Q: What does ML-r2SCAN meta-GGA give for Nb2Mn2O7 (11-2) [C2/m]?
A: The tensile surface stress averaged over directions is 0.4 N/m.